# Predictions of a model fitted to DFT for known or invented materials (not calculations)

Fe12Mg2TeO24 (space group P4_2/mnm, no. 136) by ML-HSE => E_form -1.60 eV/atom
AlAs1−xPx (x = 0.1875)/ZnS1−xTex (x = 0.375) (substrate: In0.6Ga0.4As(001)) by ML-HSE06+SOC (remark: this method failed a lab check) => barrier height for holes going from AlAs0.8125P0.1875 to ZnS0.625Te0.375 -0.01 eV